{"compound": "film of Mg3P2(110) on CdF2(111)", "method": "ML-r²SCAN+rVV10", "remark": "this method failed a lab check", "work of separation W_sep [J/m²]": 1.37}
{"compound": "SrAgMgF6", "space_group": "P-1", "system": "at 300 K", "method": "ML-DFT-r2SCAN", "isotopically pure lattice thermal conductivity [W/m-K]": 2.24}
{"compound": "RbSrF3", "space_group": "Pnma", "system": "native F interstitial", "method": "ML-DFT-HSE06", "remark": "further charges may be stable", "(+/0) defect level above the top of the valence band [eV]": 0.49}
{"compound": "In16Bi15CoO48", "space_group": "P1", "method": "ML-DFT-r2SCAN", "estimated band gap [eV]": 1.59}
{"compound": "InSiP3", "space_group": "Pnma", "system": "P-site C", "method": "ML-r²SCAN with HSE06 band edges", "remark": "further charges may be stable", "(0/-) defect level above the top of the valence band [eV]": 0.03}
{"compound": "Nb–P–O–N glass (17.9 at.% Nb, 14.1 at.% P, 44.2 at.% O and 23.8 at.% N)", "method": "ML-r²SCAN with HSE06's shift", "remark": "a learned potential made the glass; this method failed a lab check", "estimated Tauc gap energy ET [eV]": 3.23}
{"compound": "Cr5N2 (100)", "space_group": "C2/c", "method": "an ML model of the study of adsorption in HSE06+D4 (starting from r²SCAN's structures)", "HSE06+D4 adsorption energy of chlorine [eV]": -2.06}
{"compound": "La2CoO4", "space_group": "Cmce", "method": "ML-r²SCAN+U", "conduction-band effective mass [m_e]": 1.05}
{"compound": "film of Ca3BiN(110) on Y2O3(110)", "method": "ML-r²SCAN+rVV10", "remark": "this method failed a lab check", "work of separation W_sep [J/m²]": 1.18}
{"compound": "Zn4TeSe3 (11-20)", "space_group": "R3m", "system": "from the bulk band edges", "method": "ML-r²SCAN+rVV10", "E_vac − E_VBM [eV]": 5.17}
{"compound": "Gd2Si2O7 (001)", "space_group": "P-4c2", "system": "from the bulk band edges", "method": "ML-DFT-r2SCAN", "E_vac − E_VBM [eV]": 6.29}
{"compound": "VFeNi6", "space_group": "P4/mmm", "system": "neutral Fe vacancy, Fe-rich growth conditions", "method": "ML-DFT-r2SCAN", "ΔEf [eV]": 1.81}